Neural-network predictions for known or invented materials (not simulated directly).

ML-DFT (r2SCAN) run on Ra2GeS4 (Pnma) finished: electron band mass = 0.69 m_e
ML-DFT (r2SCAN) run on BiGeO3F (P-62m) finished: electron band mass = 0.67 m_e